Surrogate-model predictions

An O–W defect pair (O(S)–W(Zn)) in zincblende SZn (F-43m, no. 216) was studied in ML-HSE06 hybrid DFT, where its complex binding energy (positive means attraction) for O(S)^0 + W(Zn)^0 -> (O(S)–W(Zn))^0 equals 0.49 eV. Within surrogate r2SCAN meta-GGA, diffusion of the Zr(Zn)-V(Zn) complex in SeZn (doubly negative) is found to have a migration barrier of 1.65 eV. A F–Na defect pair (F(O)–Na(i)) in α-quartz GeO2 (P3121, no. 152) was studied in surrogate HSE06 hybrid DFT, where its complex binding energy (positive means attraction) for F(O)^+1 + Na(i)^+1 -> (F(O)–Na(i))^+2 equals -0.56 eV. Within surrogate HSE06 hybrid DFT, a Cr–Si defect pair (Cr(i)–Si(i)) in beta-N4Si3 is found to have a complex binding energy (positive means attraction) for neutral defects of 2.34 eV. Within ML-predicted HSE06 hybrid DFT, a Li–O defect pair (Li(Mg)–O(i)) in MgO (remark: shallow levels aren't counted) is found to have an E(+2/+1) - E_VBM of 0.07 eV. Within estimated HSE06 hybrid DFT, a F–S defect pair (F(Si)–S(C)) in zincblende CSi is found to have a complex binding energy (positive means attraction) for F(Si)^-1 + S(C)^+2 -> (F(Si)–S(C))^+1 of 3.2 eV. Na on Si's site next to interstitial O in diamond cubic Si (Fd-3m) was studied in ML-estimated HSE06 hybrid DFT (remark: shallow levels aren't counted), where its E(0/-1) - E_VBM equals 0.64 eV. Within estimated HSE06 hybrid DFT, a Nb–Be defect pair (Nb(Zr)–Be(i)) in monoclinic O2Zr (P21/c, no. 14) is found to have a complex binding energy (positive means attraction) for Nb(Zr)^-1 + Be(i)^0 -> (Nb(Zr)–Be(i))^-1 of 0.3 eV. Within ML-HSE06 hybrid DFT, an I–Lu defect pair (I(O)–Lu(Sn)) in tetragonal OSn is found to have a complex binding energy (positive means attraction) for I(O)^+1 + Lu(Sn)^-1 -> (I(O)–Lu(Sn))^0 of 0.43 eV. Within ML-predicted HSE06 hybrid DFT, diffusion of the Cl(O)-V(O) complex in zircon-type HfO4Si (I41/amd, no. 141) (singly negative) is found to have a migration barrier of 4.58 eV. Within estimated HSE06 hybrid DFT, F on O's site next to interstitial Fe in α-quartz SiO2 (P3221) is found to have a complex binding energy (positive means attraction) for F(O)^0 + Fe(i)^0 -> (F(O)–Fe(i))^0 of 1.59 eV. Within ML-HSE06 hybrid DFT, a F–Ga defect pair (F(O)–Ga(Si)) in N2OSi2 (Cmc21, no. 36) is found to have a complex binding energy (positive means attraction) for F(O)^-1 + Ga(Si)^-1 -> (F(O)–Ga(Si))^-2 of -0.29 eV. Within surrogate HSE06 hybrid DFT, a Ta–Y defect pair (Ta(Ti)–Y(Ti)) in anatase (O2Ti) is found to have a complex binding energy (positive means attraction) for neutral defects of 2.74 eV. Interstitial Cu next to interstitial H in α-Al2O3 (R-3c) was studied in surrogate HSE06 hybrid DFT (remark: shallow levels aren't counted), where its E_CBM - E(+2/0) equals 3.24 eV. A Ga–Sr defect pair (Ga(Se)–Sr(W)) in 2H-Se2W was studied in ML-estimated HSE06 hybrid DFT (remark: shallow levels aren't counted), where its E(-1/-2) - E_VBM equals 0.95 eV. A Ta–Cu defect pair (Ta(Hf)–Cu(i)) in HfO4Zr (Pc, no. 7) (ordered alloy phase) was studied in estimated HSE06 hybrid DFT (remark: shallow levels aren't counted), where its E(-3/-4) - E_VBM equals 5.27 eV.